Estimates, from a fitted model

compound | ML-estimated band gap [electron volts]
BPb2S3Br: 2.36
Cd0.95Hg0.05Te: 1.28
InSe2: 1.39
NaNb2AsS10: 1.75
V7Cr2Cu5O23: 1.41
BaAg2SiSe4: 1.79
Cs3Rb3Sb10Zn12: 0.63
V2S2O9: 2.49